# A fitted model's guesses (not first-principles results)

When a neutral Se vacancy in MgAlSe2 (I4/mcm) (Se-rich) is calculated with ML-r2SCAN+rVV10, the E_form is 3.01 eV.
We ran ML-DFT (r2SCAN) on a neutral O vacancy in BiGaZrO5 (C2/c) (O-rich) and found that its E_form is 4.21 eV.